These calculated values have been blurred a little, so none is exact

Formula, Symmetry, Case, Functional, Remark, Result
HfZrO4, Pc, "complex of carbon at an oxygen site and titanium substituting for hafnium, an ordered alloy", approximate HSE06, -, defect-pair binding energy for C_O(+2) + Ti_Hf(0) → C_O–Ti_Hf(+2) 1.82 eV
wurtzite GaN, -, Sc_Ga-V_Ga pair, approximate HSE06, Sc_Ga–v_Ga can rearrange into a lower defect, binding energy associated with Sc_Ga(0) + v_Ga(0) → Sc_Ga–v_Ga(0) 0.07 eV